# Output of a DFT surrogate for real and hypothetical materials (not first-principles results)

When ScCa2Ag4 intermetallic [Immm, No. 71] is calculated with ML-r2SCAN meta-GGA, the heat of formation is -0.2 eV atom⁻¹.

We ran ML-r2SCAN meta-GGA on lanthanum germanide (La5Ge4) [Pnma, No. 62] and found that its heat of formation is -1.0 eV atom⁻¹.

We ran ML-r²SCANh on thallium cadmium selenide (Tl2CdSe2) [Ibam, No. 72] and found that its heat of formation is -0.5 eV atom⁻¹.

We ran ML-r²SCAN+rVV10 on barium hafnium indium oxide (Ba11Hf3In2O20) [P1, No. 1] and found that its heat of formation is -3.1 eV atom⁻¹.

We ran ML-r²SCAN+U on RhBi3Be2SeO7 [Cm, No. 8] and found that its heat of formation is -1.6 eV atom⁻¹.

We ran ML-r2SCAN meta-GGA on PdAg3Zn4 [Pmna] and found that its heat of formation is -0.2 eV atom⁻¹.

We ran ML-r2SCAN meta-GGA on Ca3MgCr3MoO16 [P21/m] and found that its heat of formation is -2.5 eV atom⁻¹.

When Hf7Ti2Tl6 intermetallic [P-3c1, No. 165] is calculated with ML-r2SCAN meta-GGA, the heat of formation is 0.0 eV atom⁻¹.